Approximate values: calculated results with some random noise added.

Note on Ga on Al's site next to Si on Al's site in θ-Al2O3 (C2/m): metastable (0/−) thermodynamic transition level above the valence band edge with approximate HSE06 hybrid DFT is 5.28 eV.
For a nearest-neighbor Pt_Si–Ge_Si pair in Si, the (2+/+) thermodynamic transition level above the valence band edge at the approximate HSE06 hybrid DFT level of theory is about 0.51 eV.
The work of separation W_sep for a BaBr₂ (100) [Pnma]/InGaAs₂ (112) [P4̄m2] [zincblende (110)] junction, according to approximate r2SCAN+rVV10, is about 0.4 J/m^2.
With exchange and correlation described by approximate HSE06 hybrid DFT, the (0/−) thermodynamic transition level above the valence band edge for La on Al's site next to Ti on Al's site in α-Al2O3 (R-3c) is about 5.9 eV.
This section concerns Ni migration by the interstitial mechanism in AlN (P63mc, wurtzite, charge 0), whose barrier to migration along the (0 0 1) plane in approximate r2SCAN meta-GGA is about 0.8 eV.
Using approximate r2SCAN (Ansatz, on VASP's structure), we find that the electron SBH shift for Sb_Si at the a-Ti₀.₅₀Si₀.₅₀/Si contact (sample 15, plane 2, site 4, neighbours: 1 Ti, 4 Si) is about -0.12 eV.
